formula; space group; functional; result
Ba₃As₂S₇; C2/c, #15; ML-r²SCAN+rVV10; hole mass 3.7 m_e
Rb8I5Cl3; R-3m; ML-r²SCAN+rVV10; hole mass 3.5 m_e
K2LiLuH6; Fm-3m; ML-r2SCAN meta-GGA; hole mass 0.97 m_e
Li3SrMnN3; R-3; ML-r2SCAN meta-GGA; hole mass 5.6 m_e
LuRh₂K₃Se₆; C2/m, #12; ML-r2SCAN meta-GGA; hole mass 1.62 m_e
C₇H₅P; Pc, #7; ML-r²SCAN+rVV10; hole mass 5.2 m_e
Re₆Cs₄Se₁₃; P4₂2₁2, #94; ML-r²SCAN+rVV10; hole mass 3.05 m_e
WTb₁₄O₂₄; P1, #1; an ML model of a calculation of effective masses (r²SCAN on HSE06's structure, without spin-orbit coupling); mean hole mass 8.3 mₑ
SrAs₂H₁₄C₈O₉; C2/m, #12; ML-r²SCAN+rVV10; hole mass 4.6 m_e
AlP₂H₆NF₈; Pca2₁, #29; ML-r²SCAN+rVV10; hole mass 8.0 m_e
AuLiSiS₃; C2/m, #12; ML-r²SCAN+rVV10; hole mass 0.84 m_e
K3USn2Te6; C2/m; ML-r²SCAN+rVV10; hole mass 0.97 m_e